ML estimates for materials that may not exist.

Compound; Space group; Functional; μ_0M_s [T]
Ag3MnTi2O9; P4/mmm; ML-r2SCAN; 0.105